Estimates for ideal, clean interfaces

crystal, theory, remark, work of separation per unit area [J/m^2]
WC(101̄0) (P6̄m2)/WSe₂(0001) (P6₃/mmc), estimated r²SCAN+rVV10, this method failed a lab check: work of separation, 0.47
RbHoO₂(0001) (R3̄m)/Rb₂PtCl₆(111) (Fm3̄m), estimated r²SCAN+rVV10, -, 0.47
P6/mmm TiB2(10-11) on I-4 ZnAl2Se4(100), estimated r²SCAN+rVV10, this method failed a lab check: work of separation, 0.85
LaCd(100) (Pm3̄m)/Sr₃As₄(110) (Fdd2), estimated r²SCAN+rVV10, this method failed a lab check: work of separation, 2.19
P-6m2 ZrTe(10-11) on I41/amd YPO4(110), estimated r²SCAN+rVV10, this method failed a lab check: work of separation, 1.08
BaAgP(101̄0) (P6₃/mmc)/PbTe(100) (Fm3̄m), estimated r²SCAN+rVV10, -, 0.73
YNiBi(110) (F4̄3m)/CdTe(100) (F4̄3m), estimated r²SCAN+rVV10, -, 1
Pm-3m SrMg(100) on I4/mcm Hf2Si(001), estimated r²SCAN+rVV10, -, 2.23